Ru$_5$Cu$_{15}$Al$_{10}$Y$_6$Dy$_2$ [R-3, #148] by ML-DFT (r2SCAN) -> plasma frequency 2.37 eV
Ag$_2$TiPd$_5$ [Amm2, #38] by ML-DFT (r2SCAN) -> plasma frequency 3.53 eV